formula & symmetry & theory & ε$_∞$ \\
\hline
Mg$_3$Be$_2$N$_3$F & P2$_1$/m, no. 11 & ML-hybrid DFT (HSE06) & 3.88 \\
Ba$_3$YAs$_3$ & P2$_1$/c, no. 14 & ML-hybrid DFT (HSE06) & 7.18 \\
Si$_2$Sn$_2$S$_7$O & P1, no. 1 & ML-hybrid DFT (HSE06) & 4.68 \\
Mg4ZrTi2GeN8 & Cmc21 & ML-r2SCANh & 6.32 \\